Machine-learning estimates, not calculations

Compound & Functional & Interface separation energy [J/m2] \\
\hline
rutile RuO2(100) deposited on orthorhombic Ir2Si(001) & surrogate r2SCAN+rVV10 & 2.3 \\
fcc Pt(100) deposited on hexagonal SrPd5(0001) & surrogate r2SCAN+rVV10 & 3.9 \\